Properties predicted by machine learning for real and hypothetical materials (not calculations):

| Formula | Symmetry | Case | Theory | Result |
|---|---|---|---|---|
| CeAgP2 | P4/nmm, No. 129 | (112)-oriented surface | ML-r²SCAN | r2SCAN-calculated hydrogen adsorption energy ΔE_H -0.45 eV |
| HfAu | R-3m | (01-12) surface | ML-RPBE | ΔE_H (RPBE) -0.60 eV |
| Ba2In2Se5 | Pbca, No. 61 | (110)-oriented surface | an ML model of the study of adsorption in HSE06+D4 (starting from r2SCAN's structures) | H* adsorption energy ΔE_ads (hybrid DFT, HSE06+D4) 0.73 eV |
| Ca3Pt2 | R-3, No. 148 | (11-20)-oriented surface | an ML model of the study of adsorption in HSE06 (starting from r2SCAN's structures) | hybrid-DFT (HSE06) adsorption energy for *H -0.55 eV |